Estimates for ideal, clean interfaces

compound; method; remark; result
Fm-3m Al(111) on Pm-3m SmRh(100); ML-r2SCAN+rVV10; -; work of separation (WoS) 4.1 J/m2
P-3m1 Ge2Sb2Te5(0001) on C2/m Ga4GeO8(20-1); ML-r2SCAN+rVV10; -; work of separation (WoS) 0.3 J/m2
film of rhombohedral LaCuO3(01-12) on cubic MgIn2S4(100); ML-r2SCAN+rVV10; this method failed a lab check: work of separation; work of separation (WoS) 0.8 J/m2
film of cubic LaZn(100) on cubic SrF2(110); ML-r2SCAN+rVV10; this method failed a lab check: work of separation; work of separation (WoS) 0.7 J/m2
film of cubic TiRu(100) on cubic AlP(100); ML-r2SCAN+rVV10; this method failed a lab check: work of separation; work of separation (WoS) 3.4 J/m2
Fm-3m Co2FeSi(100) on Pm-3n Cr3Si(100); ML-r2SCAN+rVV10; -; work of separation (WoS) 5.3 J/m2
film of cubic TbZn(111) on SiC(110) [F-43m]; ML-r2SCAN+rVV10; this method failed a lab check: work of separation; work of separation (WoS) 3.2 J/m2
Pmmn Cu3Ge(100) on Cmcm YGe3(010); ML-r2SCAN+rVV10; -; work of separation (WoS) 2.3 J/m2
Im-3m Ta(110) on Pm-3m HoHg(110); ML-r2SCAN+rVV10; -; work of separation (WoS) 3 J/m2
film of cubic SrTl(110) on cubic Pd3Sn(111); ML-r2SCAN+rVV10; -; work of separation (WoS) 2.1 J/m2
film of cubic TmAu(110) on trigonal SiO2(10-11); ML-r2SCAN+rVV10; this method failed a lab check: work of separation; work of separation (WoS) 3.1 J/m2
Y(0001) on top of LiGaO2(010); ML-r2SCAN+rVV10; this method failed a lab check: a work of adhesion's change between two substrates; interfacial cleavage energy 2.7 J/m2
film of tetragonal Si3Ge(112) [diamond structure (110)] on orthorhombic CaZrO3(100); ML-r2SCAN+rVV10; -; work of separation (WoS) 1.9 J/m2
film of GaSe(0001) [P6_3/mmc] on orthorhombic CsO(010); ML-r2SCAN+rVV10; -; work of separation (WoS) 0.3 J/m2
film of orthorhombic LiC(011) on orthorhombic Ca2SnO4(010); ML-r2SCAN+rVV10; -; work of separation (WoS) 1.5 J/m2
Fm-3m HfC(100) on P4/mmm CoPt(100); ML-r2SCAN+rVV10; -; work of separation (WoS) 2.9 J/m2
P-62m SrAs(10-10) on Pa-3 PtAs2(110); ML-r2SCAN+rVV10; -; work of separation (WoS) 1.9 J/m2
film of hexagonal AlB2(10-11) on cubic Ag(111); ML-r2SCAN+rVV10; -; work of separation (WoS) 1.8 J/m2
film of TaN(10-10) [P-62m] on orthorhombic YGe3(021); ML-r2SCAN+rVV10; -; work of separation (WoS) 2.6 J/m2
Pm-3m LiTl(111) on P63/mmc Ti(10-10); ML-r2SCAN+rVV10; -; work of separation (WoS) 2.3 J/m2
film of orthorhombic CaCl2(010) on hexagonal WS2(0001); ML-r2SCAN+rVV10; -; work of separation (WoS) 0.1 J/m2
film of tetragonal HfH2(101) on monoclinic InGa3N4(010) [wurtzite (11-20)]; ML-r2SCAN+rVV10; this method failed a lab check: work of separation; work of separation (WoS) 2.4 J/m2
Ga(010) on Y-ended YB2(0001) (aluminium diboride structure); ML-r2SCAN+rVV10; this method has passed no lab check, and failed one on pairs that react; interfacial cleavage energy 2.6 J/m2
film of cubic TbMg(100) on monoclinic Ta2Te3(20-1); ML-r2SCAN+rVV10; -; work of separation (WoS) 1.9 J/m2